Q: What does ML-HSE06 with spin–orbit coupling give for the CdS/In₀.₁₂₅Al₀.₈₇₅Sb interface, pseudomorphic on InP(001) (remark: this method failed a lab check)?
A: The electron barrier from the first layer into the second is 0.89 eV.

Q: What does ML-r2SCAN+U give for Ni3 O5 Ti1 (space group Cm, no. 8)?
A: The formation energy is -1.87 eV per atom.